Estimates from a network trained on simulations (not simulated directly):

Compound & Symmetry & Functional & ΔH$_{f}$ [eV atom⁻¹] \\
\hline
MgNiHo$_{2}$O$_{6}$ & P2$_{1}$/c, #14 & ML-r2SCAN+U & -2.91 \\
Sn$_{2}$GaCuSiN$_{4}$ & P1, #1 & ML-r2SCAN+rVV10 & -0.36 \\
FeNiGe$_{2}$O$_{6}$ & C2/c, #15 & ML-r2SCAN+U & -1.71 \\
CuCo3Pd2S8 & R3m & ML-r²SCAN & -0.44 \\
CaSiPdAu$_{2}$ & Ama2, #40 & ML-r²SCAN & -0.62 \\
Bi$_{3}$Am$_{4}$ & I$\bar{4}$3d, #220 & ML-r²SCAN & -0.91 \\
Mo$_{3}$Ta$_{2}$ & R$\bar{3}$m, #166 & ML-r²SCAN & -0.15 \\
K2Li2HfS4 & C2/m & ML-r²SCAN & -1.67 \\